Approximate values from a learned model for real and hypothetical materials (not simulated directly):

According to ML-DFT (r2SCAN), Na2Sr(SeO4)2 (space group R-3m) has a CBM effective mass of 0.5 m0.
At the ML-r2SCAN+rVV10 level, InNb3O9 (space group P21/m) shows a CBM effective mass of 1.3 m0.